Zn0.5625Cd0.4375Se/Al0.125Ga0.875Sb on InP(001) by ML-HSE06 with spin–orbit coupling (remark: this method failed a lab check) => CBM of Al₀.₁₂₅Ga₀.₈₇₅Sb relative to Zn₀.₅₆₂₅Cd₀.₄₃₇₅Se 0.64 eV
GaAsSb (Sb fraction 0.6875)/In₀.₃₁₂₅Al₀.₁₈₇₅Ga₀.₅As₀.₅Sb₀.₅ interface grown on InP(001) by ML-HSE06 with spin–orbit coupling (remark: this method failed a lab check) => CBM of In₀.₃₁₂₅Al₀.₁₈₇₅Ga₀.₅As₀.₅Sb₀.₅ relative to GaAs₀.₃₁₂₅Sb₀.₆₈₇₅ -0.04 eV
SiGe (Ge fraction 0.40625)/SiGe (Ge fraction 0.0625) interface grown on Ge(001) by ML-HSE06 with spin–orbit coupling (remark: this method failed a lab check) => CBM of Si₀.₉₃₇₅Ge₀.₀₆₂₅ relative to Si₀.₅₉₃₇₅Ge₀.₄₀₆₂₅ -0.30 eV
Sn/AlAsP (P fraction 0.6875) interface grown on Si₀.₇₅Ge₀.₂₅(001) by ML-HSE06 with spin–orbit coupling (remark: this method failed a lab check) => CBM of AlAs₀.₃₁₂₅P₀.₆₈₇₅ relative to Sn -0.23 eV
InGaAs (In fraction 0.3125)/AlPSb (Sb fraction 0.3125) interface grown on In₀.₅Ga₀.₅P(001) by ML-HSE06 with spin–orbit coupling (remark: this method failed a lab check) => CBM of AlP₀.₆₈₇₅Sb₀.₃₁₂₅ relative to In₀.₃₁₂₅Ga₀.₆₈₇₅As 0.24 eV
In₀.₁₂₅Al₀.₆₈₇₅Ga₀.₁₈₇₅As/AlGaAs (Al fraction 0.9375) interface grown on GaAs(001) by ML-HSE06 with spin–orbit coupling (remark: this method failed a lab check) => CBM of Al₀.₉₃₇₅Ga₀.₀₆₂₅As relative to In₀.₁₂₅Al₀.₆₈₇₅Ga₀.₁₈₇₅As -0.11 eV
Al₀.₅Ga₀.₅As₀.₂₅P₀.₇₅/InAlP (In fraction 0.25) interface grown on Al₀.₁₈₇₅Ga₀.₈₁₂₅P(001) by ML-HSE06 with spin–orbit coupling (remark: this method failed a lab check) => CBM of In₀.₂₅Al₀.₇₅P relative to Al₀.₅Ga₀.₅As₀.₂₅P₀.₇₅ -0.22 eV
In0.1875Ga0.8125Sb/In0.625Ga0.375As0.5Sb0.5 on GaSb(001) by ML-HSE06 with spin–orbit coupling (remark: this method failed a lab check) => CBM of In₀.₆₂₅Ga₀.₃₇₅As₀.₅Sb₀.₅ relative to In₀.₁₈₇₅Ga₀.₈₁₂₅Sb -0.47 eV
GaAs/InAlSb (In fraction 0.125) interface grown on GaAs(001) by ML-HSE06 with spin–orbit coupling (remark: this method failed a lab check) => CBM of In₀.₁₂₅Al₀.₈₇₅Sb relative to GaAs -0.02 eV
In0.0625Al0.0625Ga0.875N/GaN on In0.0625Ga0.9375N(0001) by ML-HSE06 with spin–orbit coupling (remark: this method failed a lab check) => CBM of GaN relative to In₀.₀₆₂₅Al₀.₀₆₂₅Ga₀.₈₇₅N 0.08 eV
GaAs/AlAsP (P fraction 0.9375) interface grown on Al₀.₁₈₇₅Ga₀.₈₁₂₅As₀.₁₂₅P₀.₈₇₅(001) by ML-HSE06 with spin–orbit coupling (remark: this method failed a lab check) => CBM of AlAs₀.₀₆₂₅P₀.₉₃₇₅ relative to GaAs -0.53 eV
GaAsSb (Sb fraction 0.25)/In₀.₃₁₂₅Ga₀.₆₈₇₅As₀.₉₃₇₅P₀.₀₆₂₅ interface grown on InP(001) by ML-HSE06 with spin–orbit coupling (remark: this method failed a lab check) => CBM of In₀.₃₁₂₅Ga₀.₆₈₇₅As₀.₉₃₇₅P₀.₀₆₂₅ relative to GaAs₀.₇₅Sb₀.₂₅ -0.20 eV
Ge/In₀.₀₆₂₅Al₀.₉₃₇₅As₀.₉₃₇₅P₀.₀₆₂₅ interface grown on InP(001) by ML-HSE06 with spin–orbit coupling (remark: this method failed a lab check) => CBM of In₀.₀₆₂₅Al₀.₉₃₇₅As₀.₉₃₇₅P₀.₀₆₂₅ relative to Ge 0.37 eV
InGaAs (In fraction 0.3125)/Al₀.₈₇₅Ga₀.₁₂₅As₀.₆₂₅Sb₀.₃₇₅ interface grown on InP(001) by ML-HSE06 with spin–orbit coupling (remark: this method failed a lab check) => CBM of Al₀.₈₇₅Ga₀.₁₂₅As₀.₆₂₅Sb₀.₃₇₅ relative to In₀.₃₁₂₅Ga₀.₆₈₇₅As 0.83 eV
GaAsSb (Sb fraction 0.375)/AlAsP (P fraction 0.375) interface grown on GaP(001) by ML-HSE06 with spin–orbit coupling (remark: this method failed a lab check) => CBM of AlAs₀.₆₂₅P₀.₃₇₅ relative to GaAs₀.₆₂₅Sb₀.₃₇₅ -0.31 eV
In₀.₂₅Al₀.₅₆₂₅Ga₀.₁₈₇₅As/SiGe (Ge fraction 0.5) interface grown on Si(001) by ML-HSE06 with spin–orbit coupling (remark: this method failed a lab check) => CBM of Si₀.₅Ge₀.₅ relative to In₀.₂₅Al₀.₅₆₂₅Ga₀.₁₈₇₅As -0.12 eV